ML estimates for real and hypothetical materials (not simulated directly).

Calculations on Mg3ZnGe4As8 (space group P-4) with ML-DFT (r2SCAN) yield an average lattice thermal conductivity κL at room temperature without isotope scattering (Boltzmann transport equation, r2SCAN) of 13.2 W m⁻¹ K⁻¹.

Calculations on the Ti0.6Al0.4O1.31N0.33/GaN heterojunction with ML-r²SCAN with hybrid band edges (remark: a learned potential made the glass; this method failed a lab check) yield an electron tunneling barrier of 0.67 eV.

With ML-DFT (r2SCAN), we obtain for Sc3SiSe2 (space group C2/m) a resistivity ρ at 300 K of 19.6 μΩ-cm.

With ML-DFT (r2SCAN), we obtain for molybdenum in iridium at 800 K a Gibbs free energy of grain boundary segregation of -0.15 eV.

With ML-r²SCAN+rVV10, we obtain for amorphous Ga69Zn31 oxide (remark: a learned potential made the glass) a modulus of elasticity of 103 GPa.

Calculations on TaOCl3 (space group P63/m) with ML-r²SCAN+rVV10 yield an electron effective mass m* of 4.1 m_0.

Calculations on a (31-1)-oriented surface of Hf2Nb2C3 (space group C2/m) with ML-DFT (r2SCAN) yield a r2SCAN-calculated fluorine adsorption energy ΔE_F of -2.29 eV.

With ML-r²SCAN+rVV10, we obtain for trigonal MgCl2(0001) on orthorhombic Sr2Nb2O7(010), lattice match 2 (remark: this method failed a lab check) an interfacial work of separation of 0.26 J m⁻².